Q: What does ML-r2SCAN give for BaCaCuF$_{7}$ (P2$_{1}$/c)?
A: The electron band mass is 32 m_0.